Estimates, from a fitted model

For each compound: ML-estimated band gap E_g [electron volts]; ML-estimated Debye temperature Θ_D [K]
Bi2O2CN2 = 2.3 233
Dy$_{2}$S$_{2.8}$Se$_{0.2}$ = 2.6 282
Ge$_{0.09}$Sn$_{0.91}$S = 1.2 223
CaSb$_{2}$Hg$_{2}$ = 0.17 158
GaP$_{0.9}$Sb$_{0.1}$ (F-43m, #216) = 2.0 413
Ca0.75Pb0.25F2 = 7.2 393
BiIrSe$_{0.8}$S$_{0.2}$ = 0.51 257
SrAg$_{2}$GeSe$_{4}$ = 1.4 176
Sr2CoSbO6 = 2.1 431
C$_{2}$Ru (Pnnm, #58) = 1.5 742
Ba$_{2}$CS$_{2}$O$_{6}$ = 5.2 277
Li$_{2}$In$_{2}$SeS$_{3}$ = 3.2 266
Cs$_{1.92}$Rb$_{0.08}$HgCl$_{4}$ = 4.0 94.9
NaSrB$_{5}$O$_{9}$ = 4.9 458
Y(TlTe)3 = 0.77 130
Ba$_{2.76}$Eu$_{0.24}$Ag$_{2}$Ge$_{2}$Se$_{8}$ = 1.9 185
Zr$_{2}$N$_{2}$O = 2.9 548
NdTmTe$_{3}$ = 0.79 192
Tl$_{2}$Br$_{6}$Se = 2.0 124
K$_{6}$Sn$_{2}$O$_{7}$ = 3.5 295
In$_{1.3}$CuSe$_{2}$ = 1.1 214
Gd0.1Y0.9VO4 = 3.7 459
Ca$_{3}$Zn$_{2}$Br$_{0.8}$Cl$_{1.2}$O$_{4}$ = 4.4 358
SrEr$_{2}$Ti$_{3}$O$_{10}$ = 3.4 522
Sb$_{2}$Te$_{2.88}$Se$_{0.12}$ = 0.30 166
NaCoI$_{3}$ = 2.4 122
Ni0.96Pt0.04AlCr4S8 = 1.0 398
NaAl$_{3}$Se$_{5}$ = 3.5 220
CeYS$_{3}$ = 1.4 302
Zn0.88Al0.12O = 3.5 451
KCl$_{0.99}$F$_{0.01}$ = 8.4 231
K$_{1.98}$Cs$_{0.02}$ZnSe$_{2}$ (Ibam, #72) = 3.4 198